Machine-learning estimates, not calculations

TaIr3 (100) [Pm-3m] on top of YSi2 (101) [I41/amd] by surrogate r2SCAN+rVV10 => work of separation 5 J/m^2
Gd2BiO2 (103) [I4/mmm] on top of Ca4As2O (001) [I4/mmm] by surrogate r2SCAN+rVV10 (remark: this method failed a lab check: work of separation) => work of separation 0.78 J/m^2
YCuS2 (001) [Pnma] on top of YNbO4 (22-1) [C2/c] by surrogate r2SCAN+rVV10 => work of separation 0.67 J/m^2
CoB (001) [Pnma] on top of NiAs (10-11) [P63/mmc] by surrogate r2SCAN+rVV10 => work of separation 3.26 J/m^2
Sb (0001) deposited on anti-CdI2-type Nb2C (0001) by surrogate r2SCAN+rVV10 (remark: this method has passed no lab check, and failed one on pairs that react) => work of separation 2.16 J/m^2
P21/m NbSe3(10-1) on Pm-3m PdCu3(110) by surrogate r2SCAN+rVV10 => work of separation 1.28 J/m^2
PtSe2 (0001) [P-3m1] on top of Sb2Te2Se (0001) [R-3m] by surrogate r2SCAN+rVV10 (remark: this method failed a lab check: work of separation) => work of separation 0.31 J/m^2
BaZnO2 (0001) [P3121] on top of InSe (0001) [P63/mmc] by surrogate r2SCAN+rVV10 => work of separation 0.33 J/m^2
Re (0001) [P63/mmc] on top of Cu3Sn (100) [Pmmn] by surrogate r2SCAN+rVV10 => work of separation 3.99 J/m^2
Pt (111) deposited on calcium hexaboride-type YB6 (111) by surrogate r2SCAN+rVV10 (remark: this method has passed no lab check, and failed one on pairs that react) => work of separation 3.56 J/m^2
Li (110) deposited on fluorite-type CaF2 (110) by surrogate r2SCAN+rVV10 (remark: this method failed a lab check: a work of adhesion's change between two substrates) => work of separation 0.78 J/m^2
F-43m GaSb(110) on I-42m Cu2HgSiTe4(110) by surrogate r2SCAN+rVV10 => work of separation 0.71 J/m^2
YPt3 (100) [Pm-3m] on top of WC (11-20) [P-6m2] by surrogate r2SCAN+rVV10 => work of separation 4.44 J/m^2
Sm (0001) [P63/mmc] on top of Mo2C (101) [Pbcn] by surrogate r2SCAN+rVV10 => work of separation 3.77 J/m^2
MoS2 (0001) [R3m] on top of HfS2 (0001) [P-3m1] by surrogate r2SCAN+rVV10 => work of separation 0.28 J/m^2
ThN (111) [Fm-3m] on top of TaSi2 (0001) [P6422] by surrogate r2SCAN+rVV10 => work of separation 3.43 J/m^2
Bi (0001) [R-3m] on top of MnPt (001) [P4/mmm] by surrogate r2SCAN+rVV10 => work of separation 1.73 J/m^2
I4/mmm In(001) on Fddd TiSi2(111) by surrogate r2SCAN+rVV10 => work of separation 1.31 J/m^2
MoC (10-11) [P-6m2] on top of Hf3Te2 (001) [I4/mmm] by surrogate r2SCAN+rVV10 => work of separation 1.21 J/m^2
Ca (001) deposited on GeO2 (100) (rutile type) by surrogate r2SCAN+rVV10 (remark: this method failed a lab check: a work of adhesion's change between two substrates) => work of separation 2.42 J/m^2
TbZn (110) [Pm-3m] on top of TbHg (111) [Pm-3m] by surrogate r2SCAN+rVV10 => work of separation 1.96 J/m^2
FePt (100) [P4/mmm] on top of CuAu3 (110) [Pm-3m] by surrogate r2SCAN+rVV10 => work of separation 3.38 J/m^2
GaN (11-20) [P63mc] on top of ZnO (10-10) [P63mc] by surrogate r2SCAN+rVV10 => work of separation 1.34 J/m^2
BaCu2O2 (100) [I41/amd] on top of RbO (011) [Immm] by surrogate r2SCAN+rVV10 => work of separation 0.45 J/m^2